A fitted model's guesses for known or invented materials (not simulated directly):

[ML-DFT (r2SCAN)] In₃N₃V₅ in R3: modulus of elasticity = 183 GPa
[ML-DFT (r2SCAN)] Sr2PdF6 in Cmce, neutral F vacancy, F-rich: total moment difference (final − initial) = 0.98 Bohr magnetons